Rough figures, taken from calculations and perturbed at random

formula  system  method  remark  hopping barrier for long-range diffusion (along [0 0 1]) [eV]
HfO2  Y substituting Hf and migrating via a Hf vacancy [-5], polar orthorhombic  approximate r2SCAN  The r2SCAN search in the smaller supercell gave a path whose top lies 0.7 eV above this path's highest saddle in that same cell; The guest and the vacancy have formal charges of one sign, so they may repel, and be kept together only by the definition  2.25